ML-r²SCAN predicts that crystalline HfTiC2 on amorphous HfO2 with 2 O/nm² between them (remark: a learned potential made the glass; this method failed a lab check) has an effective workfunction Φ_eff of 3.82 eV.
ML-r2SCAN+rVV10 predicts that amorphous Hf–Sc–Al–O–N (20.1 at.% Hf, 14.1 at.% Sc, 6 at.% Al, 38.9 at.% O and 20.9 at.% N) (remark: a learned potential made the glass) has a tensile modulus of 155 GPa.
ML-r²SCAN gives the GaAs(110)–AuGa interface an interfacial energy γ of 0.77 J m-2.
ML-r2SCAN+rVV10 predicts that the (001) surface of CuZnTe₂ (space group I4̄2d, no. 122) has a surface energy per unit area of 0.54 J m-2.
ML-r2SCAN with HSE06 band edges gives FeNi on AlGaN2(000-1) (remark: this method failed a lab check) an n-SBH of 2.08 eV.
ML-r2SCAN+rVV10, without spin-orbit coupling, averaged at 300 K, over all directions gives SrPbS2 (space group C2221) a mean hole effective mass mh* of 0.39 m0.
ML-HSE predicts that KNaYF₅ (space group P2₁/c, no. 14) has a predicted band gap of 9.09 eV.
ML-r2SCAN+rVV10 gives PbYInBr6 (space group P-31c) a CBM effective mass of 1.49 m0.
ML-r2SCAN+U gives ZnCu₃Fe₂P₂O₁₂ (space group Pn3̄, no. 201) (T = 300 K) a lattice thermal conductivity without isotope scattering of 4.0 W/(m·K).
ML-r2SCAN+rVV10 gives P-3m1 MgO2H2(0001) on I4/mcm Fe2B(001), fit 3 (remark: this method failed a lab check) an ideal work of separation of 0.45 J m-2.
ML-HSE gives Al₂PbSiAs₄ (space group I4̄, no. 82) a predicted band gap of 0.47 eV.
ML-PBEsol+U gives Mg2ZnO3 (space group P-3m1) a static dielectric constant of 13.8.